{"formula": "Ca5Ge3 on ZnO(000-1)", "xc": "ML-r2SCAN meta-GGA", "interfacial energy γ [J/m²]": -2.15}